Predictions of a model fitted to DFT for possibly hypothetical materials.

ML-HSE06 + SOC run on cadmium selenide/AlGaSb (6.25% Al) heterostructure on a (001) Al0.625Ga0.375Sb substrate (remark: this method failed a lab check) finished: conduction band offset of Al0.0625Ga0.9375Sb with respect to CdSe = 0.64 eV
ML-r2SCAN+rVV10 run on amorphous Al15Te28S57 (at.%) (remark: a learned potential made the glass) finished: Young modulus = 21.2 GPa
ML-r2SCAN+rVV10 run on amorphous HfO2–ZrO2 (91 mol% HfO2, 9 mol% ZrO2) (remark: a learned potential made the glass) finished: density = 9.17 g/cm³
ML-r2SCAN with HSE06 band edges run on ScGa on AlN(10-10) (remark: this method failed a lab check) finished: Schottky barrier height for electrons = 2.41 eV
ML-HSE06 + SOC run on GeSn (12.5% Sn)/AlGaAs (75% Al) heterostructure on a (110) Ge substrate (remark: this method failed a lab check) finished: conduction band offset of Al0.75Ga0.25As with respect to Ge0.875Sn0.125 = 0.34 eV
ML-r2SCAN+rVV10 run on CsFeTe2 [Immm] finished: hole effective mass mp* = 0.74 m₀
ML-r2SCAN+U run on WFeLiO4Cl [P2_1/m] finished: predicted VBM–CBM gap = 2.87 eV
ML-r2SCAN, quasi-harmonic to first order run on ordered Sr0.25Ca0.75O [R-3m] finished: mean linear thermal expansion coefficient at room temperature from r2SCAN = 12.2 10⁻⁶/K
ML-r2SCAN run on Ca [Im-3m], dilute La impurity finished: dissolution energy from the elemental solute = 0.65 eV
ML-r2SCAN run on V3Ir on O-terminated diamond(111) finished: interface energy = -4.07 J/m^2
ML-r2SCAN run on Cs4Hg3ZnIn4Te12 [C2/c], (001) surface finished: ionization energy = 4.60 eV
ML-r2SCAN run on amorphous Ti72Na28 (at.%) (remark: a learned potential made the glass) finished: density = 3.29 g/cm³
ML-r2SCAN run on Ga3CuCa2 [Cm] finished: free-carrier plasma frequency = 4.08 eV
ML-HSE06 run on AlInNi2O5 [P-1] finished: predicted VBM–CBM gap = 3.38 eV
an ML model of the study of adsorption in HSE06+D4 (starting from r2SCAN+rVV10's structures) run on AgRhY4(110) surface [F-43m] finished: E_ads(O) from HSE06+D4 = -3.69 eV
ML-r2SCAN+rVV10 run on Ge2ON2 (110) [Cmc2_1]/calcium scandate (100) [Pnma] (remark: this method failed a lab check) finished: W_sep = 1.61 J/m^2
ML-r2SCAN+rVV10 run on rubidium hexachloroplumbate (110) [Fm-3m]/strontium pyrotantalate (010) [Cmcm] (remark: this method failed a lab check) finished: W_sep = 0.37 J/m^2
ML-r2SCAN run on SnCuGd(20-23) surface [P6_3mc] finished: work function = 3.59 eV
ML-r2SCAN run on Sc4O2Se3 [C2/m], (31-2) surface finished: E_surf = 0.54 J/m^2
ML-r2SCAN run on V7CrMg32O40 [P4/m] finished: formation energy = -2.82 eV atom⁻¹
ML-PBEsol run on TlNaS(001) surface [P4/nmm] finished: ionization energy = 4.06 eV
ML-r2SCAN+rVV10 run on BiMg5Te5(010) surface [C2/m] finished: E_surf = 0.36 J/m^2
ML-HSE06 run on Ba3Al2Bi4 [C2/c] finished: predicted VBM–CBM gap = 0.71 eV
ML-r2SCAN+D3 run on amorphous Ge33Sb20Se36Te11 (remark: a learned potential made the glass) finished: predicted electronic band gap ignoring tail states = 1.18 eV